* U4Cu2S [No. 12]: ML-r²SCAN electronic density of states at the Fermi level N(EF) 0.99 per eV per atom
* CaYMgAl [No. 216]: ML-r²SCAN electronic density of states at the Fermi level N(EF) 0.414 per eV per atom
* Y2PdTi2 [No. 12]: ML-r²SCAN electronic density of states at the Fermi level N(EF) 0.88 per eV per atom
* Sm2ScTl2HgPd [No. 71]: ML-r²SCAN electronic density of states at the Fermi level N(EF) 0.520 per eV per atom
* Pr2Ti4N3In3 [No. 15]: ML-r²SCAN electronic density of states at the Fermi level N(EF) 0.488 per eV per atom
* Rh2VTe6 [No. 12]: ML-r²SCAN+rVV10 electronic density of states at the Fermi level N(EF) 0.379 per eV per atom
* ScPd2SiB [No. 107]: ML-r²SCAN electronic density of states at the Fermi level N(EF) 0.523 per eV per atom
* La2Ga4CoGe3 [No. 115]: ML-r²SCAN electronic density of states at the Fermi level N(EF) 0.314 per eV per atom
* LaZrAs2 [No. 166]: ML-r²SCAN electronic density of states at the Fermi level N(EF) 0.443 per eV per atom
* Ta3V3CuNi9 [No. 63]: ML-r²SCAN electronic density of states at the Fermi level N(EF) 0.648 per eV per atom
* Ca2MgIn9 [P4/mmm]: ML-r²SCAN electronic density of states at the Fermi level N(EF) 0.417 per eV per atom
* IrPtSnSiSb [No. 14]: ML-r²SCAN+rVV10 electronic density of states at the Fermi level N(EF) 0.318 per eV per atom
* Bi2Cu [No. 140]: ML-r²SCAN electronic density of states at the Fermi level N(EF) 0.431 per eV per atom
* Co6In2C [Fm-3m]: ML-r²SCAN electronic density of states at the Fermi level N(EF) 0.524 per eV per atom
* La2BeAs [Cmcm]: ML-r²SCAN+rVV10 electronic density of states at the Fermi level N(EF) 0.587 per eV per atom
* TaAu2Cu2 [No. 12]: ML-r²SCAN electronic density of states at the Fermi level N(EF) 0.351 per eV per atom
* Ca3La21Rh20 [No. 97]: ML-r²SCAN+rVV10 electronic density of states at the Fermi level N(EF) 0.441 per eV per atom
* La2NiRu2 [No. 71]: ML-r²SCAN electronic density of states at the Fermi level N(EF) 0.696 per eV per atom
* Tm2W2C3 [No. 42]: ML-r²SCAN electronic density of states at the Fermi level N(EF) 0.279 per eV per atom
* Si2AsPd6 [C2/m]: ML-r²SCAN+rVV10 electronic density of states at the Fermi level N(EF) 0.311 per eV per atom
* Ti2RhPd5 [Pbam]: ML-r²SCAN electronic density of states at the Fermi level N(EF) 0.453 per eV per atom
* Pd8PtTe2 [No. 12]: ML-r²SCAN electronic density of states at the Fermi level N(EF) 0.597 per eV per atom
* Sc2RhAu2 [No. 139]: ML-r²SCAN electronic density of states at the Fermi level N(EF) 0.464 per eV per atom
* Bi2SbSe6 [No. 12]: ML-r²SCAN+rVV10 electronic density of states at the Fermi level N(EF) 0.347 per eV per atom
* Au5P [Cmmm]: ML-r²SCAN electronic density of states at the Fermi level N(EF) 0.318 per eV per atom
* Zr2Hf4Ni3Sb3 [No. 6]: ML-r²SCAN electronic density of states at the Fermi level N(EF) 0.626 per eV per atom
* Ca2Cu4AgGe3 [No. 115]: ML-r²SCAN electronic density of states at the Fermi level N(EF) 0.366 per eV per atom
* Ba6IrO2 [P2/m]: ML-r²SCAN electronic density of states at the Fermi level N(EF) 0.515 per eV per atom
* ZrTaTe4 [No. 10]: ML-r²SCAN+rVV10 electronic density of states at the Fermi level N(EF) 0.472 per eV per atom
* Ti3Ta3Sn2 [No. 155]: ML-r²SCAN electronic density of states at the Fermi level N(EF) 1.25 per eV per atom
* SmMg3MnCo8 [No. 38]: ML-r²SCAN electronic density of states at the Fermi level N(EF) 0.688 per eV per atom
* Th2RhPdN [No. 123]: ML-r²SCAN electronic density of states at the Fermi level N(EF) 0.376 per eV per atom